Machine-learning estimates, not calculations

With ML-estimated r2SCAN+rVV10, we obtain for P63/mmc Ta2AlC(0001) on Pmc21 AlGaN2(110) [wurtzite (10-10)] (remark: this method failed a lab check: work of separation) an interface separation energy of 3.9 J m⁻².
Calculations on a V2B3(010) [Cmcm]/Cu3Au(100) [Pm-3m] junction with ML-estimated r2SCAN+rVV10 yield an interface separation energy of 4.1 J m⁻².